Values estimated by a neural network.

[an ML model of a learned potential] amorphous 82.7SiO2-11.7Al2O3-5.6TiO2 (mol%): mass density = 2.27 g/cm3
[an ML model of a learned potential] amorphous Ge24As7S69: mass density = 2.42 g/cm3
[an ML model of a learned potential] amorphous Ge25Si28S47: mass density = 2.44 g/cm3
[an ML model of a learned potential] amorphous Ge41Sb14S45: mass density = 3.93 g/cm3
[an ML model of a learned potential] amorphous Sr43Sc42Si15 oxide: mass density = 3.92 g/cm3
[an ML model of a learned potential] amorphous Si70S30: mass density = 2.80 g/cm3
[an ML model of a learned potential] amorphous Ge29As8Se63: mass density = 4.07 g/cm3
[an ML model of a learned potential] amorphous 78MgO-22Ta2O5 (mol%): mass density = 5.43 g/cm3
[an ML model of a learned potential] amorphous Se66S34: mass density = 3.38 g/cm3
[an ML model of a learned potential] amorphous Sb17Ga21S62: mass density = 3.65 g/cm3
[an ML model of a learned potential] amorphous Sb18As9Se41Te32: mass density = 5.25 g/cm3
[an ML model of a learned potential] amorphous Ge22S67Se11: mass density = 2.50 g/cm3
[an ML model of a learned potential] amorphous Ga7As14Se47S32: mass density = 3.59 g/cm3
[an ML model of a learned potential] amorphous Sb17S70Te13: mass density = 3.56 g/cm3
[an ML model of a learned potential] amorphous Mg0.49Si0.4Sr0.11O0.852N0.365: mass density = 3.08 g/cm3
[an ML model of a learned potential] amorphous 69.3SiO2-17Ta2O5-13.7Al2O3 (mol%): mass density = 3.55 g/cm3